Machine-learning estimates, not calculations

Q: What does ML-predicted r²SCAN+rVV10 give for R-3c LaAlO3 (0001) on top of Pnma YFeO3 (110)?
A: The ideal work of separation is 3.95 J m-2.

Q: What does ML-predicted r²SCAN+rVV10 give for Imm2 Cu2GeTe3 (010) on top of I4/mmm Ca4As2O (101) (remark: this method failed a lab check: work of separation)?
A: The ideal work of separation is 0.89 J m-2.

Q: What does ML-predicted r²SCAN+rVV10 give for Fd-3m HfMo2 (100) on top of P63/mmc WS2 (0001) (remark: this method failed a lab check: work of separation)?
A: The ideal work of separation is 1.45 J m-2.

Task: estimate the ML-predicted r²SCAN+rVV10 result for Fm-3m ThGe(100) on Pnma BaBr2(100) (remark: this method failed a lab check: work of separation).
Answer: ideal work of separation 0.55 J m-2

Task: estimate the ML-predicted r²SCAN+rVV10 result for P63/mmc TiSe(10-10) on R-3m MgAl2Se4(0001) (remark: this method failed a lab check: work of separation).
Answer: ideal work of separation 0.22 J m-2

Task: estimate the ML-predicted r²SCAN+rVV10 result for Immm V3B4 (112) on top of P63mc CdSe (10-10) (remark: this method failed a lab check: work of separation).
Answer: ideal work of separation 1.37 J m-2

Task: estimate the ML-predicted r²SCAN+rVV10 result for P4/mmm TaRu (111) on top of F-43m SiC (110) (remark: this method failed a lab check: work of separation).
Answer: ideal work of separation 4.23 J m-2

Task: estimate the ML-predicted r²SCAN+rVV10 result for Fm-3m TbAs (100) on top of Fdd2 Sr3P4 (100) (remark: this method failed a lab check: work of separation).
Answer: ideal work of separation 0.94 J m-2

Task: estimate the ML-predicted r²SCAN+rVV10 result for Pmmn Cu3Sn (001) on top of Fm-3m SrF2 (110) (remark: this method failed a lab check: work of separation).
Answer: ideal work of separation 0.34 J m-2

Q: What does ML-predicted r²SCAN+rVV10 give for I4/mcm Mo5Si3(110) on P42/mnm MgSb2O6(001) (remark: this method failed a lab check: work of separation)?
A: The ideal work of separation is 3.5 J m-2.

Task: estimate the ML-predicted r²SCAN+rVV10 result for Fd-3m YRh2 (111) on top of Cmcm NbB (001).
Answer: ideal work of separation 4.01 J m-2

Q: What does ML-predicted r²SCAN+rVV10 give for zircon-type HfSiO4 (101) with a Hf (0001) overlayer (remark: this method failed a lab check: a work of adhesion's change between two substrates)?
A: The ideal work of separation is 1.97 J m-2.

Q: What does ML-predicted r²SCAN+rVV10 give for P63/mmc Nb4AlC3(0001) on Pnma LaFeO3(110) (remark: this method failed a lab check: work of separation)?
A: The ideal work of separation is 2.21 J m-2.

Q: What does ML-predicted r²SCAN+rVV10 give for Pmmn Cu3Sn (001) on top of P-3m1 MgBe2N2 (10-11) (remark: this method failed a lab check: work of separation)?
A: The ideal work of separation is 0.77 J m-2.

Q: What does ML-predicted r²SCAN+rVV10 give for P4/nmm InBi(001) on Pnma BaCl2(100) (remark: this method failed a lab check: work of separation)?
A: The ideal work of separation is 0.31 J m-2.

Task: estimate the ML-predicted r²SCAN+rVV10 result for R-3m PdCoO2(01-12) on P63/mmc Tc(0001).
Answer: ideal work of separation 3.22 J m-2

Task: estimate the ML-predicted r²SCAN+rVV10 result for I4/mmm NbGa3 (101) on top of Pm-3m Cu3Au (111).
Answer: ideal work of separation 2.92 J m-2

Q: What does ML-predicted r²SCAN+rVV10 give for Im-3m V (100) on top of P4/mmm NbRu (110)?
A: The ideal work of separation is 4.91 J m-2.

Q: What does ML-predicted r²SCAN+rVV10 give for Pm-3m HoHg (111) on top of Pm-3m YbIn (111)?
A: The ideal work of separation is 2.64 J m-2.

Q: What does ML-predicted r²SCAN+rVV10 give for Cmcm HfSi2(010) on P63/mmc Co(10-10)?
A: The ideal work of separation is 4.98 J m-2.

Task: estimate the ML-predicted r²SCAN+rVV10 result for Fddd TiGe2 (010) on top of R-3m LiPb (11-20).
Answer: ideal work of separation 1.14 J m-2

Q: What does ML-predicted r²SCAN+rVV10 give for Pbcn Mo2C (101) on top of R-3m MoB2 (10-11)?
A: The ideal work of separation is 5.25 J m-2.

Q: What does ML-predicted r²SCAN+rVV10 give for P63/mmc SrAgP (10-12) on top of Cmcm KCuO2 (010)?
A: The ideal work of separation is 0.91 J m-2.

Task: estimate the ML-predicted r²SCAN+rVV10 result for P6/mmm ScB2(11-20) on Pnma Co2Si(101).
Answer: ideal work of separation 4.43 J m-2

Q: What does ML-predicted r²SCAN+rVV10 give for CuAu(101) on PdCoO2(01−12) (delafossite structure) (remark: this method has passed no lab check, and failed one on pairs that react)?
A: The ideal work of separation is 1.8 J m-2.

Q: What does ML-predicted r²SCAN+rVV10 give for Im-3m Cr (111) on top of Pm-3n V3Sb (111)?
A: The ideal work of separation is 4.81 J m-2.

Q: What does ML-predicted r²SCAN+rVV10 give for rutile-type ZnF2 (100) with a Zn (0001) overlayer (remark: this method has passed no lab check, and failed one on pairs that react)?
A: The ideal work of separation is 0.32 J m-2.

Task: estimate the ML-predicted r²SCAN+rVV10 result for Fm-3m YP(100) on Fm-3m BaTe(100) (remark: this method failed a lab check: work of separation).
Answer: ideal work of separation 0.49 J m-2

Task: estimate the ML-predicted r²SCAN+rVV10 result for Fm-3m Pb (110) on top of P2/c YTaO4 (001) (remark: this method failed a lab check: work of separation).
Answer: ideal work of separation 0.43 J m-2

Q: What does ML-predicted r²SCAN+rVV10 give for Fm-3m GdSb (100) on top of Fm-3m TiC (100)?
A: The ideal work of separation is 1.89 J m-2.

Task: estimate the ML-predicted r²SCAN+rVV10 result for P4/mmm CuAu(001) on R-3c Zr3O(11-23).
Answer: ideal work of separation 3.78 J m-2

Task: estimate the ML-predicted r²SCAN+rVV10 result for orthorhombic perovskite-type NaTaO3 (120) with an AgMg (110) overlayer (remark: this method failed a lab check: a work of adhesion's change between two substrates).
Answer: ideal work of separation 0.73 J m-2